| Crystal | Space group | System | Functional | Remark | Result |
|---|---|---|---|---|---|
| Si0.125Ge0.875–AlAs0.625P0.375 heterointerface grown on GaAs(001) | - | - | ML-HSE06 with spin–orbit coupling | this method failed a lab check | hole barrier from the first layer into the second 1.27 eV |
| amorphous HfZrOxNy (Hf:Zr = 63:37, O:N = 80:20) | - | - | ML-r2SCAN+rVV10 | a learned potential made the glass | density 8.22 g/cm³ |
| Ga2Si5Pb9O21 | P-1, no. 2 | - | ML-HSE06 hybrid DFT | - | electronic permittivity 4.09 |
| SrZrO3–KNbO3 heterointerface grown on K0.5Ag0.5TaO3(001) | - | - | an ML model of a dielectric-dependent hybrid with spin–orbit coupling | this method failed a lab check | hole barrier from the first layer into the second -0.43 eV |
| CrB-type TaB(010)/zircon-type NbBO4(110) Schottky contact | - | - | ML-r2SCAN+rVV10 with HSE06 band edges | this method failed a lab check | electron barrier 0.59 eV |
| amorphous Si87Ni13 oxide | - | - | ML-r2SCAN meta-GGA | a learned potential made the glass | static dielectric constant 4.18 |
| CH3NH3F | R3m | - | ML-HSE06 with spin-orbit coupling where it matters, over all directions | - | mean electron effective mass 0.71 electron masses |
| SnTe | Pnma, no. 62 | Co_Te center, in the growth that favours it most | ML-r2SCAN+rVV10 with HSE06 band edges | further charges may be stable | formation energy with Fermi level in mid gap 2.03 eV |